{"compound": "Al4C2N3Ta2", "space_group": "P1, triclinic", "method": "ML-r²SCAN", "interband ε2 at 0.5 eV": 7.8}
{"compound": "Ag6Cu8Hf3Ti2Zr", "space_group": "I4/mmm, tetragonal", "method": "ML-r²SCAN", "interband ε2 at 0.5 eV": 73}
{"compound": "Hf9Mg8Pd6Zn14", "space_group": "I-4m2, tetragonal", "method": "ML-r²SCAN", "interband ε2 at 0.5 eV": 67}
{"compound": "AlBiGe", "space_group": "I41md, tetragonal", "method": "ML-r2SCAN+rVV10", "interband ε2 at 0.5 eV": 14.9}
{"compound": "OTi4Zn2", "space_group": "Fd-3m, cubic", "method": "ML-r²SCAN", "interband ε2 at 0.5 eV": 56}
{"compound": "AuGa3Pt3Zn", "space_group": "P1, triclinic", "method": "ML-r²SCAN", "interband ε2 at 0.5 eV": 49}
{"compound": "Ga2InNiPt12", "space_group": "P-6m2, hexagonal", "method": "ML-r²SCAN", "interband ε2 at 0.5 eV": 90}
{"compound": "Sn3Sr2Zn", "space_group": "P63/mmc, hexagonal", "method": "ML-r²SCAN", "interband ε2 at 0.5 eV": 3.36}
{"compound": "Co5Rh4Te4", "space_group": "I4/m, tetragonal", "method": "ML-r²SCAN", "interband ε2 at 0.5 eV": 58}
{"compound": "Pd2Sb3Ti3", "space_group": "P-62m, hexagonal", "method": "ML-r²SCAN", "interband ε2 at 0.5 eV": 50}
{"compound": "As4CoLa2Rh3", "space_group": "P-4m2, tetragonal", "method": "ML-r²SCAN", "interband ε2 at 0.5 eV": 49}
{"compound": "Al6Co2VZr", "space_group": "P42/mmc, tetragonal", "method": "ML-r²SCAN", "interband ε2 at 0.5 eV": 42.1}
{"compound": "NSiZr2", "space_group": "I213, cubic", "method": "ML-r²SCAN", "interband ε2 at 0.5 eV": 47}
{"compound": "Al7Cu4Mg3", "space_group": "P63mc, hexagonal", "method": "ML-r²SCAN", "interband ε2 at 0.5 eV": 125}
{"compound": "CuGa12La4", "space_group": "Im-3m, cubic", "method": "ML-r²SCAN", "interband ε2 at 0.5 eV": 102}
{"compound": "Y2Ta2In", "space_group": "I4/mmm", "method": "ML-r²SCAN", "interband ε2 at 0.5 eV": 46}
{"compound": "Zr4HgAl3", "space_group": "P4/mmm", "method": "ML-r²SCAN", "interband ε2 at 0.5 eV": 56}
{"compound": "AlIr2La2MgZr2", "space_group": "Pmn21, orthorhombic", "method": "ML-r²SCAN", "interband ε2 at 0.5 eV": 65}
{"compound": "BiCo12", "space_group": "Immm, orthorhombic", "method": "ML-r²SCAN", "interband ε2 at 0.5 eV": 104}
{"compound": "NbPt2Ta", "space_group": "Pmmm, orthorhombic", "method": "ML-r²SCAN", "interband ε2 at 0.5 eV": 29.3}
{"compound": "Au2IrZn8", "space_group": "Immm, orthorhombic", "method": "ML-r²SCAN", "interband ε2 at 0.5 eV": 72}
{"compound": "WCu4Ag", "space_group": "C2/c", "method": "ML-r²SCAN", "interband ε2 at 0.5 eV": 64}
{"compound": "LiSbTe", "space_group": "C2/m", "method": "ML-r2SCAN+rVV10", "interband ε2 at 0.5 eV": 9.8}
{"compound": "Ag3AsTa4", "space_group": "Cmmm, orthorhombic", "method": "ML-r2SCAN+rVV10", "interband ε2 at 0.5 eV": 59}
{"compound": "Ba4Cu3Zn", "space_group": "Pmm2, orthorhombic", "method": "ML-r²SCAN", "interband ε2 at 0.5 eV": 52}
{"compound": "BaPt3P", "space_group": "P4mm", "method": "ML-r²SCAN", "interband ε2 at 0.5 eV": 22.1}
{"compound": "Mg3Mo2N4Sc9", "space_group": "Pmmm, orthorhombic", "method": "ML-r²SCAN", "interband ε2 at 0.5 eV": 46}
{"compound": "PuMg", "space_group": "Pm-3m", "method": "ML-r²SCAN", "interband ε2 at 0.5 eV": 49}
{"compound": "CoAs6Ge2", "space_group": "P-62m", "method": "ML-r²SCAN", "interband ε2 at 0.5 eV": 27.9}
{"compound": "Hf6NbZr", "space_group": "P4/mmm, tetragonal", "method": "ML-r²SCAN", "interband ε2 at 0.5 eV": 84}
{"compound": "Hf3Ni3Ru3Ti2V16Zr3", "space_group": "P4mm, tetragonal", "method": "ML-r²SCAN", "interband ε2 at 0.5 eV": 93}
{"compound": "V18BC3O8", "space_group": "R-3m", "method": "ML-r²SCAN", "interband ε2 at 0.5 eV": 76}